Machine-learning estimates for real and hypothetical materials (not calculations).

Calculations on the (111) facet of Fe3Pd (space group Pm-3m) with ML-RPBE yield an adsorption energy of CO by RPBE of -1.32 eV.
With ML-RPBE, we obtain for the (103) surface of La2Pd9Al16 (space group Immm) an adsorption energy of H by RPBE of -0.26 eV.
With ML-RPBE, we obtain for the (111) facet of CaPt10Ag18Au3 (space group P4/mmm) an adsorption energy of OH by RPBE of 0.12 eV.
With ML-r²SCAN, we obtain for the (010) facet of MnFeBrOF2 (space group Pbam) an adsorption energy of H by r2SCAN of 0.29 eV.
With an ML model of the study of adsorption in HSE06 (starting from r²SCAN's structures), we obtain for the (11-21) facet of Sc3Mg3IrGe2 (space group P-62m) an adsorption energy of OH by HSE06 of -2.34 eV.
With ML-r²SCAN, we obtain for the (001) surface of YNbGe (space group I4/mmm) an adsorption energy of OH by r2SCAN of -1.83 eV.
Calculations on the (001) facet of Tb2Co2Sn (space group Immm) with ML-RPBE yield an adsorption energy of S by RPBE of -2.91 eV.
With an ML model of the study of adsorption in HSE06 (starting from r²SCAN's structures), we obtain for the (010) facet of NaTa3Sb5 (space group Cmcm) an adsorption energy of NH3 by HSE06 of -0.65 eV.
Calculations on the (105) surface of CaCu5Ga2 (space group Immm) with ML-RPBE yield an adsorption energy of H2O by RPBE of -0.44 eV.
Calculations on the (001) facet of Ho6Si3Pt2Rh2Au3 (space group Cmcm) with ML-RPBE yield an adsorption energy of H by RPBE of -0.44 eV.
With ML-RPBE, we obtain for the (10-10) facet of VFe3Ba2 (space group P-3m1) an adsorption energy of C by RPBE of 2.38 eV.
With ML-RPBE, we obtain for the (112) facet of ditantalum silicide (space group I4/mcm) an adsorption energy of CO by RPBE of -2.42 eV.